Q: What does ML-DFT (r2SCAN) give for CaMgPb2O6 [P2/c]?
A: The average sound speed v$_{avg}$ is 3.1 km/s.

Q: What does ML-DFT (r2SCAN) give for NpAsS$_4$ [I4$_1$/acd]?
A: The elastic stiffness constant C$_{12}$ is 24 GPa.

Q: What does ML-DFT (r2SCAN) give for CrGa$_2$SbPdPt$_8$ [P$\bar{4}$m2]?
A: The unsigned degree of spin polarisation at E$_F$ is 0 %.

Task: estimate the ML-DFT (r2SCAN) result for Zr$_2$HfSb$_2$C [Immm].
Answer: cohesive energy 5.9 eV atom⁻¹

Q: What does ML-r2SCAN shifted to the HSE06 gap give for SrNb3Cl3F6 [C2/m]?
A: The birefringence at a wavelength of 589 nm is 0.3.

Q: What does ML-DFT (r2SCAN) give for RhPdNiRu [P4mm]?
A: The fraction of daylight transmitted by a 10-nm-thick film is 11 %.

Task: estimate the ML-r2SCAN+U and PBEsol+U result for Mg2FeSrS4 [P-42m].
Answer: maximum longitudinal piezoelectric voltage coefficient g$_{33}$* 63 mV m/N

Q: What does ML-r2SCAN+rVV10 give for NdNaS$_2$ [Pm]?
A: The elastic stiffness constant C$_{13}$ is 29 GPa.